Calculated results with some random noise added

Formula  Symmetry  Case  Theory  Remark  Result
HfO2  Pca21  complex of Ta on the Hf sublattice and Mg at a site normally held by Hf at nearest-neighbour separation  approximate HSE06  some electrons of Mg_Hf–Ta_Hf(-5) may be the host's own; Mg_Hf–Ta_Hf(-5) may not be converged; some electrons of Mg_Hf–Ta_Hf(-6) may be the host's own; Mg_Hf–Ta_Hf(-6) may not be converged  -5/-6 charge-state transition energy above the VBM 5.76 eV
4H-SiC  -  1NN complex of Sc occupying one Si site with P on the C sublattice  approximate HSE06  -  energy gain upon P_C(+1) + Sc_Si(-1) → P_C–Sc_Si(0) 0.73 eV